compound & space group & system & functional & remark & result \\
\hline
C8H10N2 & P2_1/c & - & ML-r²SCAN+rVV10 & - & formation energy from the elements -0.03 eV per atom \\
Rb15CaTi7As15 & Ibam & - & ML-HSE06 & - & predicted E_gap 1.22 eV \\
a-Si21.2Ta9Al1.9O67.8 & - & - & an ML model of a learned potential & - & volumetric mass density 3.53 g/cm3 \\
Cr4CuHg2O9 & P2_12_12_1 & - & ML-r²SCAN+U and HSE06 & - & static relative permittivity 11.4 \\
Sc9Nb6Zn5Co3Ir2 & Amm2 & - & ML-HSE06 & - & predicted E_gap 0.00 eV \\
Ba4PNSe & Cmcm & (110) surface, from the bulk band edges & ML-HSE06 & - & IP 2.20 eV \\
Al0.0625Ga0.9375As0.4375P0.5625/GaAs (substrate: InP(001)) & - & - & ML-HSE06 + SOC & this method failed a lab check & band offset CBM(second layer) − CBM(first layer) -0.25 eV \\
BaCd gate electrode on amorphous ZrO2 & - & - & ML-r²SCAN & a learned potential made the glass & W_sep (unrelaxed) 2.38 J/m^2 \\
Mg4V2O9 & P-3c1 & - & ML-r²SCAN, quasi-harmonic to first order & - & α_V/3 at 300 K (r2SCAN) 10.2 10⁻⁶/K \\
a-Te17.1Y11.4Ti4.6Ga2.5O64.3 & - & - & ML-r²SCAN & a learned potential made the glass & static relative permittivity 17.7 \\
Pd2SiSe4 & P-6 & - & ML-r²SCAN & - & formation energy from the elements -0.40 eV per atom \\
a-Ta14.6Bi11.9Mg4.8Nb2.7O66 & - & - & ML-r²SCAN+rVV10 & a learned potential made the glass & Young's modulus of elasticity 74 GPa \\
monoclinic Ni3Sn4(001)/orthorhombic Sc2Te3(001) & - & - & ML-r²SCAN+rVV10 with HSE06 band edges & this method failed a lab check & Schottky barrier height for electrons 0.21 eV \\
amorphous Sr59Te36Si5 oxide & - & - & ML-r²SCAN+rVV10 & a learned potential made the glass & Young's modulus of elasticity 43.5 GPa \\
NaAlF4 & P2_1/c & - & ML-r²SCAN & - & m_e* 0.58 m_0 \\
LiRhGeO4 & Imma & (101) surface, from the bulk band edges & ML-HSE06 & - & IP 5.38 eV \\